Surrogate-model predictions (not first-principles results):

an ML model of the study of a defect (r2SCAN, against HSE06's band edges, with one trapped carrier's self-interaction removed) gives Mg on Ti's site in Zn2Ti3O8 (P4332) (remark: further charges may be stable) a defect formation energy at mid-gap under the most favorable growth conditions of 1.52 eV.

ML-r2SCAN+rVV10 predicts that hexagonal C(0001) with a Ru(0001) overlayer, lattice match 2 (remark: this method failed a lab check) has an interfacial work of separation of 0.88 J/m².

ML-HSE06 predicts that triclinic Cs2Ta3Ag3Sb2F30 (P-1, no. 2) has a predicted electronic band gap of 4.51 eV.

ML-r2SCAN+rVV10 gives tetragonal Ag2MgI4 (I-42m, no. 121) a mh of 1.40 mₑ.

ML-HSE06 predicts that ZrHgS3 (C2/c) has a predicted electronic band gap of 2.06 eV.

an ML model of a dielectric-dependent hybrid+SOC gives SrSn0.5Ti0.5O3/NaNbO3 on K0.5Ag0.5NbO3(001) (remark: this method failed a lab check) a conduction band offset of NaNbO3 with respect to SrSn0.5Ti0.5O3 of -1.67 eV.

ML-r²SCAN predicts that a (010)-oriented orthorhombic RbMg6Zn3Ga16 surface (Cmc21, no. 36) has a WF of 3.56 eV.

ML-r²SCAN predicts that monoclinic Sr2La2Mg2ZnGa2Pt3 (Pm, no. 6) has a rigidity modulus of 22.5 GPa.

ML-r2SCAN with hybrid band edges gives the interface between amorphous Tm2Te3 and SiGe3 (remark: a learned potential made the glass; this method failed a lab check; 4f levels left out) an electron tunneling barrier of 1.45 eV.

ML-r²SCAN gives a (010)-oriented orthorhombic LiThCu4 surface (Cmmm, no. 65) a γ_surf of 1.15 J/m².

ML-r²SCAN predicts that LaMgAg2 (Fm-3m) has a Drude plasma frequency of 4.77 eV.

ML-r2SCAN+rVV10 gives 1L-SnSe/Ir(100) an unrelaxed interfacial cleavage energy of 2.93 J/m².

ML-r²SCAN predicts that CoIn2SnO6 (R3) has a clamped-ion permittivity ε∞ computed with the r2SCAN functional of 4.62.

ML-r2SCAN+rVV10 predicts that rhombohedral Sr2MgRu (R3m, no. 160) has a predicted electronic band gap of 0.00 eV.

ML-r²SCAN predicts that orthorhombic LaCuO2 (Pnma, no. 62) (300 K) has a phonon thermal conductivity of the isotopically pure crystal of 4.3 W m-1 K-1.

ML-r2SCAN with HSE06's shift gives a-Te0.77Bi0.18Ba0.05O1.86 (remark: a learned potential made the glass; this method failed a lab check) a predicted Tauc gap energy ET of 3.59 eV.